ML-r2SCAN+rVV10 predicts that Sc(0001) on Ru-ended RuSi(111) (caesium chloride structure) (remark: this method failed a lab check) has a work of separation of 4.0 J/m². an ML model of a learned potential gives glassy Ga6Ge1Si10Te83 a density of 5.2 g/cm³. ML-r2SCAN+rVV10 gives C13H15NO [P-1] a mean electron effective mass of 6 m_e. ML-r²SCAN gives Al and Be on each other's sites in Be3Al2Mo3AuN9 [P3] (charge: 0) an energy to exchange two nearby atoms of -0.1 eV. ML-r2SCAN with HSE06's shift predicts that glassy 48.1La2O3·31.1SiO2·20.7HfO2 (remark: a learned potential made the glass; this method failed a lab check) has an estimated Tauc gap of 5.5 eV. ML-r2SCAN+rVV10 gives Rb2P2S6 [Immm] (remark: without LO-TO splitting) a highest zone-center phonon frequency of 669 cm-1. ML-r2SCAN+rVV10 predicts that the (001) facet of CsKSc2O4 [P4/nmm] has a surface energy of 0.3 J/m2. ML-r2SCAN, quasi-harmonic to first order predicts that Hf2Co2SnSb [P321] has a mean linear thermal expansion at 300 K by r2SCAN of 9 10⁻⁶/K. ML-r2SCAN with HSE06's shift gives glassy 51.9SnO2·23.4In2O3·18.2WO3·6.5Ga2O3 (remark: a learned potential made the glass; this method failed a lab check) an estimated Tauc gap of 3.1 eV. ML-r2SCAN+rVV10 with HSE06 band edges predicts that I4/mmm TiAl3(001) on R3m Sb2TeSe2(0001) (remark: this method failed a lab check) has an electron barrier of -0.2 eV. ML-r²SCAN gives K4HgMo3O12 [Pm] a shear modulus of 11 GPa. ML-r2SCAN+U predicts that a neutral vacant hydrogen site in MnH2BePO6 [C2/m] (hydrogen chemical potential at its upper limit) has a formation energy of 2.4 eV. ML-DD-r2SCANH with spin-orbit coupling gives BaTiTeO6 [P312] an estimated band gap of 5.4 eV. ML-HSE06+SOC gives the junction between In0.25Al0.25Ga0.5As and AlAs0.5625P0.4375, pseudomorphic on GaAs(001) (remark: this method failed a lab check) an electron barrier from the first layer into the second of -0.1 eV. ML-DD-RSH-CAM gives F on Se's site in AgCo4InSe8 [F-43m] (remark: further charges may be stable) a transition level above valence band (+1/0) of 0.7 eV. ML-r²SCAN predicts that the (3-1-21) facet of Mg2AlSbO6 [R3] has an ionization energy of 6.2 eV. ML-r²SCAN gives a FeRu/a-HfO2 stack (remark: a learned potential made the glass) a unrelaxed work of separation of 2.1 J/m². ML-r2SCAN+rVV10 gives P63/mmc Zr2N2S(0001) on Fddd TiSi2(111) (remark: this method failed a lab check) a work of separation of 1.3 J/m². ML-RPBE predicts that the (001) facet of Ag3AsPPd8 [Pmm2] has an adsorption energy of H by RPBE of -0.2 eV. ML-r2SCAN with HSE06 band edges predicts that ErPt2 on In2AsP(001) (remark: this method failed a lab check; 4f levels left out) has an electron barrier of -0.2 eV. ML-r2SCAN+rVV10 gives Ti3C2S [P6_3/mmc] an estimated band gap of 0.0 eV. ML-r2SCAN+U+rVV10 predicts that the (100) facet of ZnGeO3 [Pmmn] has a surface energy of 0.8 J/m2. ML-r²SCAN predicts that LiIr4Rh5 [P4/mmm] has an estimated band gap of 0.0 eV. ML-r²SCAN gives the (301) facet of Fe4Zn5 [I4/mmm] a work function of 4.7 eV.